# Surrogate-model predictions for materials that may not exist (not simulated directly)

| formula | space group | case | theory | remark | result |
|---|---|---|---|---|---|
| C$_{22}$H$_{13}$BrO$_2$ | P$\bar{1}$, No. 2 | - | ML-HSE06 | - | estimated energy gap 2.8 eV |
| Bi$_3$Li$_3$S$_8$Zr | R$\bar{3}$m, No. 166 | - | ML-r²SCAN | - | CBM effective mass 0.6 m0 |
| B$_3$CaMgPd$_5$Si$_2$ | P$\bar{3}$m1, No. 164 | - | ML-r²SCAN | - | bulk modulus K 131 GPa |
| Hf$_6$N$_3$O$_3$Sc$_4$Ti$_2$ | Pnma, No. 62 | - | ML-r²SCAN | - | formation enthalpy -1.7 eV per atom |
| Rh$_7$Zn$_{16}$Zr$_6$ | Pbcn, No. 60 | - | ML-PBEsol | - | estimated energy gap 0.0 eV |
| GaISe | I4$_1$/a, No. 88 | - | ML-r2SCAN+rVV10 | - | estimated energy gap 2.4 eV |
| film of largely disordered ZnBa on HfO$_2$ | - | - | ML-r²SCAN | a learned potential made the glass | work of separation with slabs frozen at the interface geometry 2.5 J m-2 |
| (0001)-oriented Pd$_2$Zr surface | P6$_3$/mmc, No. 194 | - | ML-r²SCAN | - | surface energy 1.5 J m-2 |
| cubic TaN(100)/cubic CuI(110) | - | - | ML-r2SCAN+rVV10 | this method failed a lab check | separation work 0.8 J m-2 |
| junction between SrHf$_{0.5}$Ti$_{0.5}$O$_3$ and BaSnO$_3$, (001) orientation, at the in-plane lattice constant of KNbO$_3$ | - | - | an ML model of a dielectric-dependent hybrid + SOC | this method failed a lab check | conduction band offset ΔE$_c$ (positive if lower in the first layer) -1.5 eV |
| KLi$_2$MgPo$_4$RbZn | C2/c, No. 15 | - | ML-r2SCAN+rVV10 | - | hole effective mass m$_h$* 0.8 m0 |
| junction between KNbO$_3$ and AgTaO$_3$, (001) orientation, at the in-plane lattice constant of Ba$_{0.5}$Ca$_{0.5}$HfO$_3$ | - | - | an ML model of a dielectric-dependent hybrid + SOC | this method failed a lab check | conduction band offset ΔE$_c$ (positive if lower in the first layer) 0.7 eV |
| AgW | Pmma, No. 51 | - | ML-r2SCAN, quasi-harmonic to first order | - | direction-averaged linear expansion coefficient α$_L$(300 K) computed with the r2SCAN functional 11 10⁻⁶/K |
| Ho2Nb2Ag2S9 | P1 | - | ML-r2SCAN and r2SCAN+rVV10 | - | static k value 17 |
| NaCuTiSe3 | Pnma | - | ML-r2SCAN+rVV10 | - | bulk modulus K 42 GPa |
| Na$_2$O$_{13}$Os$_3$Ti$_3$ | P2$_1$/c, No. 14 | - | ML-r²SCAN | - | formation enthalpy -2.1 eV per atom |
| EuAgCd4 | Cmcm | (010) surface | ML-r²SCAN | - | surface energy 0.7 J m-2 |
| Al$_6$Ba$_3$F$_2$O$_{11}$ | P2$_1$, No. 4 | - | ML-r²SCAN | without LO-TO splitting | highest optical phonon frequency at Γ 918 cm^-1 |
| (100)-oriented Ir$_2$RuZn surface | P4/mmm, No. 123 | - | ML-r²SCAN | - | WF 4.6 eV |
| Ge$_{0.09}$Si$_{0.08}$Sb$_{0.4}$Te$_{0.35}$Se$_{0.08}$ glass | - | - | ML-r2SCAN+D3 | a learned potential made the glass | formation energy 0.0 eV per atom |
| Sc$_3$Si$_5$/ZnO(0001) stack | - | - | ML-r2SCAN with HSE06 band edges | this method failed a lab check | n-type Schottky barrier -0.6 eV |
| Fe$_{0.49}$Co$_{0.14}$B$_{0.37}$ glass | - | - | ML-r²SCAN | a learned potential made the glass; the modulus is about 15% above a fully relaxed glass's | Young's modulus of elasticity 219 GPa |
| ZrZn$_2$/AlN(10$\bar{1}$0) stack | - | - | ML-r²SCAN | - | interface energy 1.5 J m-2 |
| Cmcm NiB(010) on P213 PdGa(100) | - | - | ML-r2SCAN+rVV10 | this method failed a lab check | separation work 2.3 J m-2 |
| (22$\bar{1}$)-oriented Al$_5$AsO$_{10}$ surface | P2/m, No. 10 | - | ML-r²SCAN | - | IP 7.5 eV |
| (20$\bar{1}$)-oriented CeO$_4$Se$_4$Y$_4$ surface | C2/m, No. 12 | from the bulk band edges | ML-HSE06 | - | IP 6.3 eV |
| single-layer GaSe in contact with Cd(0001) | - | - | ML-r2SCAN+rVV10 | - | unrelaxed interfacial cleavage energy 0.3 J m-2 |
| Ca$_2$O$_{15}$Sr$_3$Zn$_{10}$ | P2$_1$/m, No. 11 | v$_\text{O}$[0] center, under oxygen-rich conditions | ML-r²SCAN | - | formation enthalpy 4.0 eV |
| amorphous Si96Ta4 oxynitride with 25% N | - | - | ML-r²SCAN | a learned potential made the glass | formation energy -2.3 eV per atom |
| hafnium silicate | I4$_1$/amd, No. 141 | N$_\text{O}$ center | ML-r²SCAN | further charges may be stable | ε(0/-) − E$_v$ 2.5 eV |
| thallium bismuth selenide | P4/mmm, No. 123 | - | ML-r2SCAN+rVV10 | - | estimated energy gap 0.0 eV |
| junction between GaP and Al$_{0.125}$Ga$_{0.875}$As$_{0.625}$P$_{0.375}$, (110) orientation, at the in-plane lattice constant of Zn$_{0.8125}$Cd$_{0.1875}$S | - | - | ML-HSE06 + SOC | this method failed a lab check | valence band offset ΔE$_v$ (positive if lower in the second layer) -0.4 eV |